Estimates, from a fitted model

# ML-estimated band gap [eV]; ML-estimated total thermal conductivity [W/(m K)]; ML-estimated bulk modulus [GPa]
ordered La<sub>2</sub>Zr<sub>0.5</sub>Ti<sub>0.5</sub>Se<sub>2</sub>O<sub>3</sub> = 0.98, 1.68, 83
Ba<sub>2</sub>Sc<sub>0.25</sub>Y<sub>0.75</sub>SbO<sub>6</sub> = 4.35, 3.44, 149
Rb<sub>2</sub>BaP<sub>2</sub>S<sub>6</sub> = 4.09, 0.79, 19.8
Rb<sub>5</sub>Te<sub>12</sub>P<sub>5</sub> = 1.41, 0.78, 13.0
Cu<sub>2</sub>ZnSn<sub>0.71</sub>Ge<sub>0.29</sub>S<sub>4</sub> = 1.62, 3.33, 74
Se<sub>2</sub>Ag<sub>0.04</sub>Tl<sub>0.96</sub>Yb = 1.11, 0.85, 44.8
Rb2SnBr5.57I0.43 = 2.36, 0.484, 12.5
NaK<sub>2</sub>O<sub>2</sub> (sodium potassium oxide) = 2.83, 2.11, 38.3
LaBSe2O [P4/nmm] = 2.62, 1.99, 40.4
Ba<sub>4</sub>In<sub>2</sub>Ir<sub>2</sub>O<sub>11</sub> (barium indium iridium oxide) = 0.82, 2.73, 137
samarium trihydride (SmH<sub>3</sub>) = 2.48, 5.3, 78
B<sub>12</sub>S<sub>20</sub>Sn = 2.26, 4.52, 20.8
Ca<sub>0.04</sub>Zn<sub>0.96</sub>O (calcium zinc oxide) = 3.28, 14.6, 136
RbEuSiSe<sub>4</sub> = 1.45, 0.94, 24.6
TeGe0.04Pb0.96 = 0.30, 1.82, 41.0
Sr<sub>2</sub>TbInSe<sub>5</sub> (strontium terbium indium selenide) = 2.30, 0.79, 46.2